Surrogate-model predictions

Er2O2Se(0001) (P-3m1) covered by NiMnSb(111) (F-43m)
functional: ML-estimated r²SCAN+rVV10
remark: this method failed a lab check: work of separation
work of separation per unit area: 1.91 J/m2

TiAl(101)/orthorhombic perovskite-type LaGaO3(100)
functional: ML-estimated r²SCAN+rVV10
remark: this method failed a lab check: a work of adhesion's change between two substrates
interface separation energy: 2.43 J/m2

Ta2C(10-10) (P-3m1) covered by Mo2GaC(0001) (P6_3/mmc)
functional: ML-estimated r²SCAN+rVV10
work of separation per unit area: 6.02 J/m2

ErMg(110) (Pm-3m) covered by Sr(0001) (P6_3/mmc)
functional: ML-estimated r²SCAN+rVV10
work of separation per unit area: 1.27 J/m2